Estimates from a network trained on simulations for known or invented materials (not simulated directly)

According to ML-DFT (r2SCAN), cubic Ca2Ge has a gap slope with pressure of -27 meV/GPa.
At the ML-DFT (r2SCAN) level, ZrB4S8 (C2/c) shows a gap slope with pressure of -20 meV/GPa.
At the ML-DFT (r2SCAN) level, YBO3 (Imma) shows a gap slope with pressure of 20 meV/GPa.
According to ML-DFT (r2SCAN), LaRhSbO6 (P312) has a gap slope with pressure of -5 meV/GPa.
According to ML-r2SCAN+rVV10, Ag2CrO2F4 (C2/m) has a gap slope with pressure of -28 meV/GPa.
At the ML-DFT (r2SCAN) level, Ca3Mg2Se2S3O20 (P-3m1) shows a gap slope with pressure of 26 meV/GPa.
At the ML-DFT (r2SCAN) level, Eu2O3 (P21/c) shows a gap slope with pressure of 3 meV/GPa.
According to ML-DFT (r2SCAN), Y2AlF11 (Ibam) has a gap slope with pressure of 14 meV/GPa.
According to ML-r2SCAN+rVV10, At2N3 (Fddd) has a gap slope with pressure of -42 meV/GPa.
At the ML-r2SCAN+U+rVV10 level, Si6H18N2O10Te2Mn2 (P21/c) shows a gap slope with pressure of -91 meV/GPa.
At the ML-DFT (r2SCAN) level, NH4MnAs3S6 (R3) shows a gap slope with pressure of -137 meV/GPa.
According to ML-r2SCAN+U, MgCuO3 (R-3) has a gap slope with pressure of 0 meV/GPa.